# Estimates from a network trained on simulations for possibly hypothetical materials

Ca1 Co2 Pt2 in P4/nmm, no. 129 / ML-DFT-r2SCAN / normalized volume derivative of the magnetic moment, (V/M)(dM/dV): 0.42
Cu1 S1 Se1 Y1 in C2/m, no. 12 / ML-DFT-r2SCAN / polaron binding energy Ep (holes): 29 meV
Mg1 O8 S2 Sr1 in C2/m, no. 12 / ML-r²SCAN shifted to the HSE06 gap / optical anisotropy Δn in the long-wavelength limit: 0.0244
V6ScAs in P21 / ML-DFT-r2SCAN / E_coh: 4.65 eV atom⁻¹
Fe2 Sn1 Zr1 in I4mm, no. 107 / ML-DFT-r2SCAN / width of the hyperbolic region: 0.000 eV
MnPt6P in R-3 / ML-DFT-r2SCAN / Im ε_inter at ħω = 5 eV: 7.58
Na1 O2 Yb1 in I4₁/amd, no. 141 / ML-r²SCAN and PBEsol+U / vibrational frequency with the highest IR intensity: 333 1/cm
SrW2O2(Cr2O7)2 in P21/c, at 300 K / ML-r²SCAN+U / coherence contribution to lattice thermal conductivity in percent: 24.4
Ba1 Bi2 Ca1 H2 Mg2 in P4/nmm, no. 129 / ML-DFT-r2SCAN / n-type DOS effective mass: 0.59 mₑ
Ag2 S1 in Fm3̄m, no. 225, (111)-oriented surface, from the bulk band edges / ML-r²SCAN+rVV10 / E_vac − E_CBM: 4.70 eV
C1 K2 O3 in Pnma, no. 62 / ML-r²SCAN shifted to the HSE06 gap / 589 nm absorption coefficient due to k-conserving transitions: 0.0 per μm
LaAlO2F2 in Ibam / ML-DFT-r2SCAN / Debye temperature from the first moment of the phonon density of states: 662 K